MnB (Cmcm) / ML-r²SCAN+rVV10 / mean imaginary part of the interband dielectric function from 800 to 2500 nm 33
Nb2O5 (Pmma), (203) surface / ML-r²SCAN / direction-averaged surface stress (tensile positive) 3.2 N/m